A fitted model's guesses (not simulated directly).

Q: What does ML-HSE06 with spin–orbit coupling give for a Zn0.4375Cd0.5625Se/GaAs0.4375Sb0.5625 heterostructure grown on AlAs0.125Sb0.875(001) (remark: this method failed a lab check)?
A: The VBO (Zn0.4375Cd0.5625Se − GaAs0.4375Sb0.5625) is -1.22 eV.

Q: What does ML-HSE06 with spin–orbit coupling give for Zn0.1875Mg0.8125Se/Zn0.5Cd0.5S0.125Se0.625Te0.25 on InP(001) (remark: this method failed a lab check)?
A: The VBO (Zn0.1875Mg0.8125Se − Zn0.5Cd0.5S0.125Se0.625Te0.25) is -1.06 eV.

Q: What does ML-HSE06 with spin–orbit coupling give for a Zn0.25Cd0.75Se/Al0.5625Ga0.4375As0.0625Sb0.9375 heterostructure grown on Zn0.25Cd0.75Se(001) (remark: this method failed a lab check)?
A: The VBO (Zn0.25Cd0.75Se − Al0.5625Ga0.4375As0.0625Sb0.9375) is -1.36 eV.

Q: What does ML-HSE06 with spin–orbit coupling give for a Hg0.5Zn0.5Se/Cd0.875Mg0.125Se heterostructure grown on InP(001) (remark: this method failed a lab check)?
A: The VBO (Hg0.5Zn0.5Se − Cd0.875Mg0.125Se) is 0.28 eV.

Q: What does ML-HSE06 with spin–orbit coupling give for an In0.25Al0.75As0.5625P0.4375/Si0.125Ge0.875 heterostructure grown on Ge(110) (remark: this method failed a lab check)?
A: The VBO (In0.25Al0.75As0.5625P0.4375 − Si0.125Ge0.875) is -1.12 eV.

Task: estimate the ML-HSE06 with spin–orbit coupling result for a CdS0.6875Te0.3125/InAs heterostructure grown on GaSb(001) (remark: this method failed a lab check).
Answer: VBO (CdS0.6875Te0.3125 − InAs) -0.53 eV

Q: What does ML-HSE06 with spin–orbit coupling give for Hg0.4375Cd0.5625S0.375Se0.625/InP on GaP(001) (remark: this method failed a lab check)?
A: The VBO (Hg0.4375Cd0.5625S0.375Se0.625 − InP) is -0.13 eV.

Q: What does ML-HSE06 with spin–orbit coupling give for an In0.625Al0.375As/In0.4375Al0.5625As0.375P0.625 heterostructure grown on InP(001) (remark: this method failed a lab check)?
A: The VBO (In0.625Al0.375As − In0.4375Al0.5625As0.375P0.625) is 0.27 eV.

Q: What does ML-HSE06 with spin–orbit coupling give for an In0.3125Al0.6875As/In0.25Al0.75As0.8125Sb0.1875 heterostructure grown on InSb(110) (remark: this method failed a lab check)?
A: The VBO (In0.3125Al0.6875As − In0.25Al0.75As0.8125Sb0.1875) is -0.09 eV.

Q: What does ML-HSE06 with spin–orbit coupling give for an In0.1875Al0.8125As0.5P0.5/In0.125Al0.875P heterostructure grown on In0.5Al0.5As(001) (remark: this method failed a lab check)?
A: The VBO (In0.1875Al0.8125As0.5P0.5 − In0.125Al0.875P) is 0.12 eV.

Q: What does ML-HSE06 with spin–orbit coupling give for an In0.875Ga0.125As/ZnSe0.4375Te0.5625 heterostructure grown on In0.125Al0.875Sb(001) (remark: this method failed a lab check)?
A: The VBO (In0.875Ga0.125As − ZnSe0.4375Te0.5625) is 0.25 eV.

Q: What does ML-HSE06 with spin–orbit coupling give for InAs/AlAs0.625P0.375 on GaAs(001) (remark: this method failed a lab check)?
A: The VBO (InAs − AlAs0.625P0.375) is 1.00 eV.